Surrogate-model predictions for known or invented materials (not simulated directly):

We ran ML-r²SCAN on a (001)-oriented tetragonal NbGaSb surface (space group P4/nmm) and found that its surface energy is 0.84 J/m².
When the V_O defect in rhombohedral K2TiTeO6 (space group R3) (in the growth that favours it most) is calculated with ML-r2SCAN with HSE06 band edges (remark: further charges may be stable), the formation energy with Fermi level in mid gap is 1.20 eV.